# Properties predicted by machine learning for real and hypothetical materials (not simulated directly)

## triclinic InSn₅ in P-1, No. 2
ML-r²SCAN results
minimum unscreened plasma frequency: 8.3 eV

## Sr4SiIr3 in R-3m
ML-r²SCAN results
minimum unscreened plasma frequency: 1.8 eV

## tetragonal TiGaAl₂ in I4/mmm, No. 139
ML-r²SCAN results
minimum unscreened plasma frequency: 4.2 eV

## Y2BeSr in P4/mmm
ML-r²SCAN results
minimum unscreened plasma frequency: 1.7 eV

## Y5Pt2Bi3 in Cmcm
ML-r²SCAN results
minimum unscreened plasma frequency: 1.1 eV

## monoclinic La₄Rh₂Zn₅ in P2/m, No. 10
ML-r²SCAN results
minimum unscreened plasma frequency: 2.9 eV

## tetragonal Y₂ScPd₂ in P4/mbm, No. 127
ML-r²SCAN results
minimum unscreened plasma frequency: 2.3 eV

## rhombohedral Ca₅La₅Sc₂NiRu in R-3m, No. 166
ML-r²SCAN results
minimum unscreened plasma frequency: 1.9 eV